Estimated by a model fitted to DFT

{"compound": "baddeleyite (ZrO2)", "system": "first-neighbour pair formed by Sn occupying one Zr site and the P-on-O substitution", "method": "surrogate HSE06", "remark": "shallow levels aren't counted", "transition level above valence band (+3/-1) [eV]": 2.54}
{"compound": "anatase TiO2", "system": "As_Ti-Cl_O pair", "method": "surrogate HSE06", "remark": "shallow levels aren't counted", "+4/+2 level, VBM-referenced [eV]": 1.02}
{"compound": "cubic BAs", "space_group": "F-43m", "system": "barium at a boron site paired with a H_i interstitial", "method": "ML-estimated HSE06", "remark": "shallow levels aren't counted", "0/-1 ionization level above the VBM [eV]": 1.63}
{"compound": "HfZrO4", "space_group": "Pc", "system": "Y_Zr substitution next to a missing Hf atom, an ordered alloy", "method": "ML-HSE06", "remark": "shallow levels aren't counted", "transition level above valence band (-3/-5) [eV]": 2.17}
{"compound": "crystalline InGaZnO4, with Ga and Zn ordered in rows", "system": "rhenium replacing a gallium atom next to a missing oxygen atom", "method": "ML-predicted HSE06", "remark": "shallow levels aren't counted", "transition level above valence band (+4/+3) [eV]": 1.5}
{"compound": "sapphire (Al2O3)", "system": "one W atom in place of a host Al atom in the first coordination shell of Li at a site normally held by Al", "method": "ML-predicted HSE06", "remark": "shallow levels aren't counted", "+1/0 thermodynamic level (from VBM) [eV]": 3.41}
{"compound": "polar orthorhombic HfO2", "system": "Lu_Hf-Ni_i complex", "method": "ML-HSE06", "remark": "shallow levels aren't counted", "energy of the +2/+1 transition above the valence band top [eV]": 1.33}
{"compound": "silicon", "system": "Zn_Si-N_i pair", "method": "estimated HSE06", "remark": "shallow levels aren't counted", "E(0/-1) − E_VBM [eV]": 0.48}
{"compound": "hexagonal La2O3", "system": "1NN complex of Mo on the La sublattice with an extra Fe atom between lattice sites", "method": "estimated HSE06", "remark": "shallow levels aren't counted", "+2/+1 ionization level above the VBM [eV]": 3.2}
{"compound": "zinc-blende ZnTe", "system": "vacancy of Zn next to interstitial Cr", "method": "ML-predicted HSE06", "remark": "shallow levels aren't counted", "thermodynamic +1/0 level above the valence band [eV]": 0.01}
{"compound": "diamond", "system": "nearest-neighbor pair of P replacing a C atom and In on the C site", "method": "ML-HSE06", "remark": "shallow levels aren't counted", "thermodynamic +2/+1 level above the valence band [eV]": 0.28}
{"compound": "hexagonal GaN", "system": "substitutional In on the Ga site next to a single Nb atom replacing Ga", "method": "ML-estimated HSE06", "remark": "shallow levels aren't counted", "thermodynamic +2/+1 level above the valence band [eV]": 2.09}
{"compound": "4H-SiC", "space_group": "P63mc", "system": "Se on C's site next to Zr on Si's site", "method": "estimated HSE06", "remark": "shallow levels aren't counted", "energy of the +2/+1 transition above the valence band top [eV]": 1.93}
{"compound": "hafnon (HfSiO4)", "system": "Ga substituting for Si paired with Ti at a site normally held by Si at nearest-neighbour distance", "method": "ML-HSE06", "remark": "shallow levels aren't counted", "energy of the +2/+1 transition above the valence band top [eV]": 0.02}
{"compound": "rutile SnO2", "system": "As on O's site next to interstitial F", "method": "ML-estimated HSE06", "remark": "shallow levels aren't counted", "0/-1 level relative to the VBM [eV]": 2.42}
{"compound": "beta-Si3N4", "system": "Al_Si-C_i complex", "method": "ML-estimated HSE06", "remark": "shallow levels aren't counted", "location of ε(-2/-3) above the valence band edge [eV]": 4.51}
{"compound": "α-quartz SiO2", "system": "nearest-neighbor pair of a K_i interstitial and a K atom at an interstitial site", "method": "ML-predicted HSE06", "remark": "shallow levels aren't counted", "location of ε(+2/0) above the valence band edge [eV]": 5.05}
{"compound": "bixbyite Y2O3", "system": "Ga_O-W_Y pair", "method": "ML-predicted HSE06", "remark": "shallow levels aren't counted", "ε(-2/-3) − E_V [eV]": 5.64}
{"compound": "bulk 2H-WSe2", "system": "Cu_W-F_i pair", "method": "surrogate HSE06", "remark": "shallow levels aren't counted", "transition level above valence band (-1/-2) [eV]": 0.7}
{"compound": "zinc-blende CdTe", "space_group": "F-43m", "system": "Cu-on-Cd substitution adjacent to the O_Te substitutional defect", "method": "estimated HSE06", "remark": "shallow levels aren't counted", "0/-1 charge-state transition energy above the VBM [eV]": 0.26}
{"compound": "wurtzite ZnO", "space_group": "P63mc", "system": "C on O's site next to In on Zn's site", "method": "ML-predicted HSE06", "remark": "shallow levels aren't counted", "transition level for +1/0 relative to the VBM [eV]": 1.28}
{"compound": "CuAu-I ordered InGaAs2", "space_group": "P-4m2", "system": "Ba on In's site next to a vacancy of Ga, an ordered alloy", "method": "ML-estimated HSE06", "remark": "shallow levels aren't counted", "transition level above valence band (0/-1) [eV]": 0.38}
{"compound": "wurtzite AlN", "system": "Ta on Al's site next to a vacancy of N", "method": "ML-predicted HSE06", "remark": "shallow levels aren't counted", "+1/0 charge-state transition energy above the VBM [eV]": 3.7}
{"compound": "beta-Ga2O3", "space_group": "C2/m", "system": "nearest-neighbor pair of an extra, interstitial iron atom and zinc substituting for gallium", "method": "ML-HSE06", "remark": "shallow levels aren't counted", "energy of the +2/+1 transition above the valence band top [eV]": 0.34}